Rough figures, taken from calculations and perturbed at random

- anatase TiO2, single N atom replacing O adjacent to the V_O defect: approximate HSE06 (remark: N_O–v_O(+7) may not be converged; N_O–v_O(+1) is lower with its parts further apart; a level of N_O–v_O may be missing) energy of the +7/+1 transition above the valence band top 1.75 eV